| Compound | Symmetry | Theory | Remark | Result |
|---|---|---|---|---|
| film of crystalline OsRu on a-SiO2 | - | ML-r2SCAN meta-GGA | a learned potential made the glass; this method failed a lab check | metal gate effective work function 4.74 eV |
| amorphous Ir57B33Ti10 | - | ML-r2SCAN meta-GGA | a learned potential made the glass | formation energy per atom (E_form) -0.36 eV atom⁻¹ |
| orthorhombic TiTa2C2(105) surface | Immm | ML-r2SCAN meta-GGA | - | vacuum work function 3.94 eV |
| amorphous Te42As32Ga26 | - | ML-HSE06 hybrid DFT | a learned potential made the glass | estimated E_gap (excl. tail states) 1.57 eV |